Approximate values: calculated results with some random noise added.

The approximate DFT (r2SCAN) result for the metastable (-/2-) thermodynamic transition level above the valence band edge of a Sr–Sr defect pair (Sr<sub>Hf</sub>–Sr<sub>Hf</sub>) in ordered Hf<sub>0.5</sub>Zr<sub>0.5</sub>O<sub>2</sub> (Pc, ordered mixed crystal) is about 0.1 eV.
When antimony substituted for arsenic at the interface of AlAs grown on GaAs(001) (at a coverage of 1.56 × 10¹⁴ atoms cm⁻²) is treated with approximate DFT (r2SCAN), the dopant energy in bulk AlAs relative to bulk GaAs is 0.33 eV.
If you need the diffusivity activation energy E<sub>A</sub> for vacancy-assisted diffusion of substitutional Nb on Ti sites in hcp Ti (P6<sub>3</sub>/mmc), approximate DFT (r2SCAN) gives about 2.66 eV.
For the energy to transfer the dopant from the Si<sub>0.75</sub>Ge<sub>0.25</sub> interior to the interface for an interfacial Sn_Ge or Sn_Si defect in the Si<sub>0.75</sub>Ge<sub>0.25</sub>/Si(110) heterostructure (at a coverage of 1.19 × 10¹⁴ atoms cm⁻²) (remark: the alloy is an ordered stand-in), the approximate hybrid DFT (HSE06) value is about 0.0 eV.
Our approximate hybrid DFT (HSE06) estimate of the binding energy for E<sub>F</sub> at the CBM (energy cost of separating the pair) for an In–Be defect pair (In<sub>Ga</sub>–Be<sub>Ga</sub>) in GaAs is 0.42 eV.
According to approximate hybrid DFT (HSE06), the binding energy for neutral defects (energy cost of separating the pair) for B on Si's site next to interstitial Si in diamond cubic Si (Fd-3m) equals 1.19 eV.
The entry for vacancy-assisted diffusion of substitutional Ga on Si sites in Si (charge state 0, unpaired electrons: 1) records the approximate DFT (r2SCAN) energy of the highest-lying transition state in which the impurity atom moves as about 0.23 eV.
For the energy barrier for three-dimensional migration for vacancy-assisted diffusion of substitutional vanadium on Ag sites in Ag, the approximate DFT (r2SCAN) value is about 0.69 eV.
In this work, the band offset shift (Ge − Si) for interstitial oxygen at the interface of germanium grown on (001)-oriented silicon (at a coverage of 1.69 × 10¹⁴ atoms cm⁻²) (remark: a nearly equal site gives another shift) at the approximate DFT (r2SCAN) level is about 0.08 eV.
Applied to the Al<sub>0.25</sub>Ga<sub>0.75</sub>As<sub>0.4375</sub>P<sub>0.5625</sub>/GaAs<sub>0.1875</sub>P<sub>0.8125</sub> interface, (001) orientation, at the in-plane lattice constant of Al<sub>0.8125</sub>Ga<sub>0.1875</sub>P, approximate HSE06 + spin-orbit coupling gives the VBO (first layer relative to the second layer) as -0.24 eV.
The VBO (bottom layer relative to the top layer) that approximate r2SCAN+rVV10 with HSE06 band edges assigns to 1L-MgCl<sub>2</sub>/1L-phosphorene (remark: this method failed a lab check: barrier for holes) is 3.80 eV.
Property: VBO (first layer relative to the second layer); system: the Si<sub>0.0625</sub>Ge<sub>0.9375</sub>/Si<sub>0.5</sub>Ge<sub>0.5</sub> interface, (001) orientation, at the in-plane lattice constant of Si<sub>0.5</sub>Ge<sub>0.5</sub>; approximate HSE06 + spin-orbit coupling value: 0.1 eV.
The approximate DFT (r2SCAN) number for the dopant segregation energy (interface minus Si bulk) of substitutional Zn on Ge or Si sites at the Ge/Si(001) interface (at a coverage of 0.84 × 10¹⁴ atoms cm⁻²) is -0.9 eV.
If approximate hybrid DFT (HSE06) is used for a S–In defect pair (S<sub>N</sub>–In<sub>Ga</sub>) in GaN, the resulting binding energy for neutral defects (energy cost of separating the pair) is -0.53 eV.
If approximate DFT (r2SCAN) is used for silicon in iridium at 550 K, the resulting grain boundary segregation free energy is about -1.07 eV.
